ML estimates for known or invented materials:

Within ML-r²SCAN, the (Cr_Pt + Pt_Cr) defect complex in CaPt<sub>5</sub>Cr<sub>2</sub> intermetallic (space group I4/mmm, no. 139) (charge: 0) is found to have a ΔE for site exchange of a nearby atom pair of 0.74 eV.